Please note that all values here are machine-learned estimates of the indicated method's results, not actual calculations or measurements. Some random noise has been added.

Here the interface segregation energy (lowest-energy interface site minus semiconductor bulk site) for Sr5Si3 on SiGe(001) with interstitial Ni at the interface (remark: an idealized interface) is given by ML-DFT (r2SCAN) as -1.24 eV.
We report the ML-DFT (r2SCAN) interface segregation energy (referenced to the dopant inside the semiconductor, negative if the best interface site attracts it) for In occupying one Ge site at the interface that Ge(001) forms with amorphous La2O3 (remark: an idealized interface; a learned potential made the glass) as -0.28 eV.
Applied to interstitial S in the interfacial region of In/Si(110) (remark: an idealized interface), ML-DFT (r2SCAN) gives the bulk-to-interface segregation energy as -3.5 eV.
Question: For a single Cr interstitial at the plane of contact between Ru and Si(111) (remark: an idealized interface), what is the bulk-to-interface segregation energy in ML-DFT (r2SCAN)? Answer: -1.80 eV.
Property: segregation energy (minimum dopant energy over interface sites minus its energy within the semiconductor); system: the Ga (α-gallium)/Ge(001) heterointerface hosting substitutional Mg (remark: an idealized interface); ML-DFT (r2SCAN) value: about -1.59 eV.
As for an interstitial Ni atom at the interface of Ti on Ge(001) (remark: an idealized interface), the minimum segregation energy (interface minus semiconductor interior, at the most favourable site) with ML-DFT (r2SCAN) comes out at about -2.8 eV.
Using ML-DFT (r2SCAN), we find that the interface segregation energy for the Co interstitial at the buried interface of IrGa-covered Si(110) (remark: an idealized interface) is about -2.24 eV.
